Output of a DFT surrogate for possibly hypothetical materials (not first-principles results).

crystal & space group & theory & remark & result \\
\hline
Ba2CoY & P4mm & ML-DFT (r2SCAN) & - & formation enthalpy 0.09 eV per atom \\
GaInMn2RbTe5 & I4_1md & ML-HSE06+D3 & - & estimated band gap 1.59 eV \\
AlAu3Co2IrY5 & Cmmm & ML-DFT (r2SCAN) & - & formation enthalpy -0.68 eV per atom \\
BeHf2O12Te2Zn(-1 1 1) slab & P1 & ML-DFT (r2SCAN) & - & E_vac − E_VBM 7.02 eV \\
N9Sc6Ta(0 0 1) slab & P4/mmm & ML-DFT (r2SCAN) & - & surface energy 0.94 J/m² \\
Ti2AlC(0001)/MgRh2O4(100) & - & ML-r2SCAN+rVV10 with HSE06 band edges & this method failed a lab check & Schottky barrier Φn 1.72 eV \\
NaO4PZn & I-4 & ML-DFT (r2SCAN) & without LO-TO splitting & highest-frequency Γ mode without LO–TO splitting 1071 cm-1 \\
AsLaS & Pnma & ML-DFT (r2SCAN) & - & CBM effective mass 0.28 m₀ \\
CdS0.25Te0.75/Hg0.3125Cd0.6875S0.5Te0.5 on CdTe(001) & - & ML-HSE06 with spin–orbit coupling & this method failed a lab check & band offset VBM(CdS0.25Te0.75) − VBM(Hg0.3125Cd0.6875S0.5Te0.5) -0.02 eV \\
Ti8CrN9 & R-3 & ML-DFT (r2SCAN) & - & K0 288 GPa \\
NRe2 & P6_3/mmc & ML-DFT (r2SCAN) & - & K0 367 GPa \\
AlBa2BiS5 & Cmc2_1 & ML-r2SCAN+rVV10 & without LO-TO splitting & highest-frequency Γ mode without LO–TO splitting 490 cm-1 \\
defect pyrochlore NbO3Tl & - & ML-hybrid DFT (HSE06) & - & estimated band gap 1.11 eV \\
amorphous As10Sb21Se48Te21 & - & ML-r2SCAN+D3 & a learned potential made the glass & estimated band gap excluding tail states 1.17 eV \\
Al2Ti3Zn2(1 1 2) slab & Immm & ML-DFT (r2SCAN) & - & surface energy 1.74 J/m² \\
Cr4Cu3O12Y & Cmc2_1 & ML-hybrid DFT (HSE06) & - & ion-clamped dielectric constant 8.0 \\